Estimated by a model fitted to DFT

orthorhombic FeP$_2$(001) deposited on foordite SnNb$_2$O$_6$(100)
functional: ML-estimated r2SCAN+rVV10
work of interfacial separation: 1.18 J/m^2

fluorite-type NiSi$_2$(110) deposited on cubic AgCl(100)
functional: ML-estimated r2SCAN+rVV10
remark: this method failed a lab check: work of separation
work of interfacial separation: 0.86 J/m^2

hexagonal YCu$_5$(10$\bar{1}$0) deposited on trigonal SnS$_2$(0001)
functional: ML-estimated r2SCAN+rVV10
remark: this method failed a lab check: work of separation
work of interfacial separation: 2.58 J/m^2

Fm-3m GdSb(100) on Pnnm CaBr2(100)
functional: ML-estimated r2SCAN+rVV10
remark: this method failed a lab check: work of separation
work of interfacial separation: 0.63 J/m^2

orthorhombic V$_2$C(110) deposited on tetragonal ZrH$_2$(101)
functional: ML-estimated r2SCAN+rVV10
work of interfacial separation: 2.91 J/m^2

Pd(111) on RhSi(001) (FeSi structure)
functional: ML-estimated r2SCAN+rVV10
remark: this method has passed no lab check, and failed one on pairs that react
work of separation (WoS): 3.63 J/m^2

rhombohedral Pd$_{20}$Te$_7$(11$\bar{2}$0) deposited on tetragonal FePt(100)
functional: ML-estimated r2SCAN+rVV10
work of interfacial separation: 3.22 J/m^2

body-centered tetragonal In(001) deposited on orthorhombic PtO$_2$(010)
functional: ML-estimated r2SCAN+rVV10
remark: this method failed a lab check: work of separation
work of interfacial separation: 2.99 J/m^2